Estimated by a model fitted to DFT

Within ML-r²SCAN+rVV10, cubic LaMg(111) on hexagonal Tc(0001) is found to have a work of separation of 2.94 J/m².